Rough figures, taken from calculations and perturbed at random

Task: estimate the approximate HSE06 result for N on O's site next to Sn on In's site in crystalline InGaZnO4, with Ga and Zn ordered in rows.
Answer: CBM-referenced depth of ε(+1/0) 2.38 eV

Q: What does approximate HSE06 give for the N-on-O substitution in the first coordination shell of one N atom in place of a host O atom in periclase (MgO) (remark: N_O–N_O(+4) may not be converged)?
A: The reaction energy gain for N_O(+1) + N_O(+3) → N_O–N_O(+4) is 3.91 eV.

Task: estimate the approximate HSE06 result for a vacancy of O next to interstitial H in cuprite Cu2O.
Answer: neutral-state association energy 0.25 eV

Task: estimate the approximate HSE06 result for N in place of one O atom paired with a H_i interstitial in θ-Al2O3.
Answer: 0/-2 level relative to the VBM 5.59 eV

Q: What does approximate HSE06 give for Si on C's site next to Si on C's site in 4H-SiC?
A: The binding energy of the complex formed via Si_C(+1) + Si_C(+1) → Si_C–Si_C(+2) is 1.07 eV.

Task: estimate the approximate HSE06 result for a vacant boron site beside a nitrogen atom occupying a boron site in hexagonal BN (remark: the host may rearrange around N_B–v_B(-3); N_B–v_B(-3) may not be converged; v_B(-3) may not be converged; v_B can rearrange into a lower defect).
Answer: energy released by the reaction N_B(0) + v_B(-3) → N_B–v_B(-3) 1.03 eV

Task: estimate the approximate HSE06 result for the 1NN complex of Ga substituting for Sn with Zn substituting for Sn in rutile SnO2 (remark: the host may rearrange around Ga_Sn–Zn_Sn(-1)).
Answer: transition level for -1/-2 relative to the VBM 1.34 eV

Task: estimate the approximate HSE06 result for the nearest-neighbour configuration of Sc on the Al sublattice and the Zr-on-Al substitution in wurtzite AlN.
Answer: ε(+1/0) − E_V 4.32 eV

Q: What does approximate HSE06 give for the nearest-neighbour configuration of a single S atom replacing O and substitutional Zr on the Si site in α-quartz SiO2 (space group P3221)?
A: The neutral binding energy is -0.12 eV.

Task: estimate the approximate HSE06 result for Mg on C's site next to Si on C's site in diamond.
Answer: transition level below conduction band (+1/0) 4.69 eV

Q: What does approximate HSE06 give for substitutional C on the O sublattice paired with Zr at a Hf site in polar orthorhombic HfO2?
A: The complex binding energy with E_F at mid-gap is -0.23 eV.

Q: What does approximate HSE06 give for the 1NN complex of a single F atom replacing O with F occupying one O site in bixbyite In2O3?
A: The binding energy evaluated at the conduction band's bottom is -0.23 eV.

Task: estimate the approximate HSE06 result for Zn on Ga's site next to interstitial Li in β-Ga2O3.
Answer: binding energy (positive if they attract) (Zn_Ga(+1) + Li_i(+1) → Zn_Ga–Li_i(+2)) 0.3 eV

Q: What does approximate HSE06 give for one Y atom in place of a host Hf atom as a nearest neighbour of La substituting for Hf in Hf0.5Zr0.5O2 in hafnia's polar orthorhombic form, with Hf and Zr in alternate (001) planes?
A: The depth of the 0/-2 level below the CBM is 4.91 eV.

Q: What does approximate HSE06 give for one C atom in an interstitial position and As substituting for Si on neighbouring sites in diamond cubic Si (space group Fd-3m) (remark: at or just beyond a band edge in HSE06)?
A: The thermodynamic charge transition level (+2/+1) from the valence band is -0.03 eV.

Task: estimate the approximate HSE06 result for N migration by the vacancy mechanism in Y3Al5O12 (space group Ia-3d) (garnet, on O's site, paired with a vacancy of O, charge +1).
Answer: long-range migration barrier (in all three dimensions) 1.24 eV

Q: What does approximate HSE06 give for a complex of a vacant Si site and interstitial H in hafnon (HfSiO4) (remark: the host may rearrange around v_Si–H_i(0))?
A: The position of the 0/-3 level above the VBM is 2.7 eV.

Q: What does approximate HSE06 give for the Sr_La-V_Al pair in rhombohedral LaAlO3 (remark: the host may rearrange around Sr_La–v_Al(+1); a lower state of Sr_La–v_Al(+1) may be missing; the host may rearrange around Sr_La–v_Al(0))?
A: The (+1/0) level measured from the valence band maximum is 0.95 eV.

Q: What does approximate HSE06 give for the Sb interstitial with charge 0 in WS2 (bulk 2H, unpaired electrons: 1) (remark: r2SCAN's barrier changed by -0.34 eV from the smaller supercell to the larger, so it may not be converged in the cell's size)?
A: The activation energy for migration (within the (0 0 1) plane) is 0.42 eV.

Task: estimate the approximate HSE06 result for a Mg_Ga substitution beside a Cd_Ga substitution in wurtzite GaN.
Answer: position of the -1/-2 level above the VBM 1.08 eV

Q: What does approximate HSE06 give for the nearest-neighbour configuration of a vacant O site and F occupying one O site in zircon, ZrSiO4?
A: The (-1/-2) level measured from the valence band maximum is 5.99 eV.

Q: What does approximate HSE06 give for P on In's site next to Si on In's site in ZB InP?
A: The binding energy associated with P_In(+2) + Si_In(+1) → P_In–Si_In(+3) is -0.83 eV.

Task: estimate the approximate HSE06 result for the first-neighbour pair formed by the Si_Zr substitutional defect and Ti on the Zr sublattice in monoclinic ZrO2 (remark: the host may rearrange around Si_Zr–Ti_Zr(+2)).
Answer: defect-pair binding energy for Si_Zr(+1) + Ti_Zr(+1) → Si_Zr–Ti_Zr(+2) 0.14 eV

Q: What does approximate HSE06 give for hafnium replacing an yttrium atom beside calcium at an yttrium site in bixbyite Y2O3?
A: The location of ε(0/-1) above the valence band edge is 5.29 eV.